Surrogate-model predictions

α-GaN, C on Ga's site next to interstitial F; surrogate HSE06; pair binding energy at total charge 0 1.48 eV
cubic diamond (C), Al_C-Li_C pair; surrogate HSE06; energy released by the reaction Al_C(0) + Li_C(+1) → Al_C–Li_C(+1) 4.73 eV
bixbyite In2O3, complex of one F atom in place of a host O atom and the N_i defect at nearest-neighbour separation; ML-predicted HSE06; defect-pair binding energy for F_O(+1) + N_i(+1) → F_O–N_i(+2) -0.27 eV
α-quartz SiO2, nearest-neighbor pair of a Na interstitial and an As atom occupying a Si site; ML-HSE06; reaction energy gain for As_Si(0) + Na_i(+1) → As_Si–Na_i(+1) 0.32 eV